{"formula": "orthorhombic GaYO3", "sg": "Pna2_1", "xc": "ML-r2SCAN+rVV10", "static dielectric constant": 14.6}